Surrogate-model predictions

formula & space group & case & functional & remark & result \\
\hline
monoclinic ZrO2 & - & Mn occupying one Zr site in the first coordination shell of interstitial Li & ML-HSE06 & - & binding energy (positive if they attract) (Mn_Zr(+1) + Li_i(+1) → Mn_Zr–Li_i(+2)) 0.13 eV \\
wurtzite GaN & - & substitutional Hf on the Ga sublattice next to a Na interstitial & ML-predicted HSE06 & - & binding energy, neutral complex from neutral partners -0.38 eV \\
wurtzite AlN & - & nearest-neighbor pair of an Al_i interstitial and Zr at an Al site & ML-predicted HSE06 & - & neutral-state association energy 2.24 eV \\
CdTe & F-43m & mobile interstitial N [-2], zinc-blende & surrogate HSE06 & - & hopping barrier for long-range diffusion 1.16 eV \\
β-Si3N4 & - & Ga on N's site next to Mg on Si's site & ML-estimated HSE06 & shallow levels aren't counted & transition level above valence band (-2/-3) 5.25 eV \\
ZrSiO4 & I41/amd & carbon in place of one zirconium atom paired with a W_Si substitution & estimated HSE06 & shallow levels aren't counted & (-3/-4) level measured from the valence band maximum 5.83 eV \\
anatase TiO2 & - & F_i interstitial beside beryllium at a titanium site & ML-HSE06 & - & neutral-state association energy 1.2 eV \\
β-Ga2O3 & - & Al on Ga's site next to N on O's site & ML-HSE06 & shallow levels aren't counted & transition level above valence band (+1/0) 1.67 eV \\
NiSi2 & Fm-3m & migration of interstitial F, fluorite-type & surrogate r2SCAN & - & migration enthalpy 0.68 eV \\
zinc-blende BAs & - & Nb on B's site next to interstitial Be & estimated HSE06 & - & reaction energy gain for Nb_B(+1) + Be_i(0) → Nb_B–Be_i(+1) 0.4 eV \\
theta-Al2O3 & - & H at an interstitial site as a nearest neighbour of a single Be atom replacing Al & ML-estimated HSE06 & - & binding energy (positive if they attract) (Be_Al(0) + H_i(+1) → Be_Al–H_i(+1)) 0.4 eV \\
silicon & - & manganese atom at an interstitial site beside tellurium replacing a silicon atom & estimated HSE06 & shallow levels aren't counted & location of ε(+2/+1) above the valence band edge 0.3 eV \\
baddeleyite-type HfO2 & - & first-neighbour pair formed by an interstitial Ni atom and the Hf vacancy & estimated HSE06 & shallow levels aren't counted & thermodynamic -3/-4 level above the valence band 4.63 eV \\
ZrN & - & Sb_Zr bound to a nearest-neighbour Zr vacancy, rock-salt & ML-predicted r2SCAN & - & diffusion barrier 3.38 eV \\
zinc-blende GaAs & - & nearest-neighbour configuration of Re substituting for Ga and the As_Ga substitutional defect & surrogate HSE06 & - & binding energy of the neutral pair 0.34 eV \\
α-quartz SiO2 & P3221 & first-neighbour pair formed by a single Zr atom replacing Si and substitutional Te on the O site & ML-HSE06 & shallow levels aren't counted & +2/+1 level, VBM-referenced 1.59 eV \\
4H-SiC & - & Sc_Si-Fe_i complex & ML-estimated HSE06 & - & binding energy (positive if they attract) (Sc_Si(-1) + Fe_i(+1) → Sc_Si–Fe_i(0)) 1 eV \\
BN & F-43m & 1NN complex of C on the B sublattice with Ta substituting for B & surrogate HSE06 & - & binding energy, neutral complex from neutral partners 1.82 eV \\
CuAu-I ordered InGaAs2 & P-4m2 & Si atom occupying an As site beside Cd replacing a Ga atom, an ordered alloy & ML-predicted HSE06 & shallow levels aren't counted & ε(-1/-2) referenced to the valence band edge 0.44 eV \\
orthorhombic Si2N2O & - & N on Si's site next to a vacancy of Si & ML-estimated HSE06 & shallow levels aren't counted & transition level below conduction band (-3/-4) 1.48 eV \\
C & Fd-3m & migration of interstitial Ag, diamond-cubic, charge +1 & estimated HSE06 & - & migration enthalpy 2.94 eV \\
zinc-blende SiGe & F-43m & Bi on the Si site paired with an extra, interstitial H atom, an ordered alloy & ML-HSE06 & shallow levels aren't counted & +2/0 level relative to the VBM 0.02 eV \\
bulk 2H-MoS2 & - & nearest-neighbour pair of substitutional P on the S site and a single Al atom replacing Mo & ML-HSE06 & shallow levels aren't counted & E(-1/-2) − E_VBM 0.54 eV \\
quartz-type GeO2 & - & Na on Ge's site next to W on Ge's site & ML-estimated HSE06 & - & charge-conserving binding energy for Na_Ge(0) + W_Ge(+2) → Na_Ge–W_Ge(+2) 1.33 eV \\